Estimates from a network trained on simulations for materials that may not exist (not first-principles results).

With ML-r2SCAN meta-GGA, we obtain for a (112̄1)-oriented surface of Hf-Nb-V compound Hf₂Nb₃V₁₅ (space group P6̄2m) an energy of adsorption of NH₃ (r²SCAN meta-GGA) of -1.4 eV.